Output of a DFT surrogate:

* Rh(001) on β-NaFeO2-structured LiGaO2(010): ML-r2SCAN+rVV10 (remark: this method failed a lab check) work of separation W_sep 1.79 J/m2
* interface between BiPb and amorphous Al2O3: ML-DFT-r2SCAN (remark: a learned potential made the glass; this method failed a lab check) effective work function 4.18 eV